Compound  Space group  System  Method  Remark  Result
trigonal Ag₂Fe₃Si  P3̄m1, no. 164  (112̄0) face  ML-RPBE  -  RPBE-calculated nitrogen adsorption energy ΔE_N* -0.3 eV
orthorhombic La₂Ag₃  Cmcm, no. 63  -  ML-r2SCAN meta-GGA  -  ħω_p 3.2 eV
As₀.₄Ba₀.₃₈Ti₀.₂₂ glass  -  -  ML-r2SCAN with HSE06's shift  a learned potential made the glass; this method failed a lab check  estimated Tauc gap energy ET 2.1 eV
trigonal Nb₂Y  P3̄m1, no. 164  (022̄1) face  ML-r2SCAN meta-GGA  -  vacuum work function 3.2 eV